Surrogate-model predictions

## HfO2 (Pca21), nearest-neighbour pair of Lu occupying one Hf site and the Fe interstitial
surrogate HSE06 results
remark: shallow levels aren't counted
ε(+1/0) above the valence band maximum: 2.84 eV